Calculated results with some random noise added

With approximate HSE06, we obtain for the +3 state of Fe atom at an interstitial site in polar orthorhombic HfO2 (unpaired electrons: 1) (remark: If the spin changes on the way, to 5 unpaired electrons, the barrier in r2SCAN could be as low as 2.20 eV; If the spin changes on the way, to 5 unpaired electrons, the barrier in HSE06 could be as low as 2.04 eV; If the spin changes on the way, to 3 unpaired electrons, the barrier in r2SCAN in the smaller cell could be as low as 2.30 eV) an energy barrier for diffusion (excluding formation) (along [0 0 1]) of 3.08 eV.
Calculations on interstitial Ru diffusion in GeO2 (space group P3121) (α-quartz, charge +2, unpaired electrons: 2) with approximate r2SCAN (remark: If the spin changes on the way, to 4 unpaired electrons, the barrier in r2SCAN could be as low as 0.44 eV; If the spin changes on the way, to 4 unpaired electrons, the barrier in HSE06 could be as low as 0.42 eV) yield a migration enthalpy (along [0 0 1]) of 0.44 eV.